Surrogate-model predictions

When a film of trigonal lanthanum oxysulfide (0001) on hexagonal gallium(II) sulfide (0001) is calculated with surrogate r2SCAN+rVV10, the work of separation is 0.32 J/m². When a film of cubic terbium arsenide (100) on cubic lead (111) is calculated with surrogate r2SCAN+rVV10, the work of separation is 0.74 J/m². When a film of cubic vanadium (110) on monoclinic titanium monoxide (20-1) is calculated with surrogate r2SCAN+rVV10, the work of separation is 3.17 J/m². When a film of tetragonal PdHg (101) on monoclinic Nb6C5 (11-1) is calculated with surrogate r2SCAN+rVV10, the work of separation is 2.64 J/m². We ran surrogate r2SCAN+rVV10 on a film of cubic lithium fluoride (100) on tetragonal bismuth oxyselenide (103) and found that its work of separation is 0.36 J/m². We ran surrogate r2SCAN+rVV10 on molybdenum dioxide (010) with a vanadium (110) overlayer (remark: this method has passed no lab check, and failed one on pairs that react) and found that its work of separation is 4.65 J/m². When Pnma Co2Si(100) on C2/c Nb2O5(111) is calculated with surrogate r2SCAN+rVV10 (remark: this method failed a lab check: work of separation), the work of separation is 2.16 J/m². We ran surrogate r2SCAN+rVV10 on a film of orthorhombic divanadium carbide (010) on trigonal Ni2In3 (0001) and found that its work of separation is 2.6 J/m². When a film of cubic Sr3SnO (100) on orthorhombic yttrium monosilicide (001) is calculated with surrogate r2SCAN+rVV10, the work of separation is 1.39 J/m². When a film of hexagonal titanium diboride (0001) on rhombohedral Ba2BiSbO6 (0001) is calculated with surrogate r2SCAN+rVV10 (remark: this method failed a lab check: work of separation), the work of separation is 2.24 J/m². We ran surrogate r2SCAN+rVV10 on Fm-3m NdTe(100) on I4/mmm TaNi2(112) and found that its work of separation is 2.67 J/m². When a film of orthorhombic V3B4 (110) on hexagonal titanium (10-10) is calculated with surrogate r2SCAN+rVV10, the work of separation is 4.91 J/m². We ran surrogate r2SCAN+rVV10 on a film of hexagonal PtSb (10-10) on tetragonal iron platinum (001) and found that its work of separation is 2.8 J/m². When a film of titanium disilicide (010) (Cmcm) on cubic ruthenium disulfide (100) is calculated with surrogate r2SCAN+rVV10 (remark: this method failed a lab check: work of separation), the work of separation is 2.4 J/m². We ran surrogate r2SCAN+rVV10 on I4/mmm MoSi2(001) on P63/mmc Cd(10-11) and found that its work of separation is 1.63 J/m². We ran surrogate r2SCAN+rVV10 on palladium silicide (11−21) with a nickel monoaluminide (110) overlayer (remark: this method has passed no lab check, and failed one on pairs that react) and found that its work of separation is 3.12 J/m². When a film of hexagonal zirconium monotelluride (10-10) on orthorhombic palladium monosilicide (101) is calculated with surrogate r2SCAN+rVV10, the work of separation is 0.89 J/m². We ran surrogate r2SCAN+rVV10 on a film of cubic ZrRh3 (110) on tetragonal Ir3Si (110) and found that its work of separation is 4.84 J/m². We ran surrogate r2SCAN+rVV10 on P4/mbm Nb3B2(100) on Cmcm BaPdS2(110) (remark: this method failed a lab check: work of separation) and found that its work of separation is 2.37 J/m². We ran surrogate r2SCAN+rVV10 on a film of cubic aluminum (100) on hexagonal LaGa2 (10-11) and found that its work of separation is 1.97 J/m². When a film of rhombohedral RbLaO2 (0001) on cubic rubidium hexachlorotellurate (111) is calculated with surrogate r2SCAN+rVV10, the work of separation is 0.34 J/m². When a film of monoclinic gallium oxide (100) on tetragonal thorium tetrachloride (001) is calculated with surrogate r2SCAN+rVV10, the work of separation is 0.43 J/m². When a film of hexagonal scandium diboride (11-20) on orthorhombic Pd3S (001) is calculated with surrogate r2SCAN+rVV10, the work of separation is 3.53 J/m². When a film of orthorhombic Zr2Se (110) on orthorhombic Sr2PdO3 (001) is calculated with surrogate r2SCAN+rVV10 (remark: this method failed a lab check: work of separation), the work of separation is 2.12 J/m². We ran surrogate r2SCAN+rVV10 on a film of orthorhombic Ag3Sn (100) on cubic gallium antimonide (110) (remark: this method failed a lab check: work of separation) and found that its work of separation is 1.08 J/m². When Pnma PdSi(101) on Pnma Ca2Sn(001) is calculated with surrogate r2SCAN+rVV10 (remark: this method failed a lab check: work of separation), the work of separation is 1.75 J/m². When a film of cubic ScPt (110) on tetragonal silver aluminum telluride (101) is calculated with surrogate r2SCAN+rVV10 (remark: this method failed a lab check: work of separation), the work of separation is 1.37 J/m². We ran surrogate r2SCAN+rVV10 on Pa-3 ZnSe2(110) on F-43m InSb(110) and found that its work of separation is 0.98 J/m². When a film of hexagonal osmium (0001) on cubic BaNbO3 (110) is calculated with surrogate r2SCAN+rVV10, the work of separation is 1.89 J/m². We ran surrogate r2SCAN+rVV10 on Sr(111) on Al2O3(0001) (corundum structure) (remark: this method failed a lab check: a work of adhesion's change between two substrates) and found that its work of separation is 1.54 J/m². When a film of hexagonal Mo2GaC (10-10) on cubic lithium telluride (110) is calculated with surrogate r2SCAN+rVV10 (remark: this method failed a lab check: work of separation), the work of separation is 0.82 J/m². We ran surrogate r2SCAN+rVV10 on a film of tetragonal CuAu (110) on tetragonal zirconium trialuminide (101) and found that its work of separation is 3.3 J/m².